| Crystal | Space group | System | Theory | Remark | Result |
|---|---|---|---|---|---|
| Co10Ga8ScZr | P2_1/m, no. 11 | - | ML-r2SCAN meta-GGA | - | plasma frequency 2.41 eV |
| amorphous Ge39Pb38B23 oxide | - | - | ML-r2SCAN with HSE06's shift | a learned potential made the glass; this method failed a lab check | predicted Tauc gap 4.06 eV |
| Bi2CaO5 | Pbca, no. 61 | (010) surface plane | ML-r2SCAN meta-GGA | - | ionization potential 5.36 eV |
| Mo3Cd on amorphous Al2O3 | - | - | ML-r2SCAN meta-GGA | a learned potential made the glass | unrelaxed work of separation 1.01 J/m² |
| In | I4/mmm | dilute Sc solute | ML-r2SCAN meta-GGA | - | heat of solution from its element -0.90 eV |
| Al12Pt3Sc3Sn2Sr3 | P-62m, no. 189 | - | ML-r2SCAN meta-GGA | - | shear modulus 52 GPa |
| Co2MnSi(110) (Fm-3m) on top of BN(110) (F-43m), coincidence cell 2 | - | - | ML-r2SCAN+rVV10 with HSE06 band edges | this method failed a lab check | electron barrier 3.02 eV |
| interface of In0.5625Al0.0625Ga0.375As with ZnSe0.8125Te0.1875 on InP(110) | - | - | ML-HSE06+SOC | this method failed a lab check | hole barrier from the first layer into the second 0.58 eV |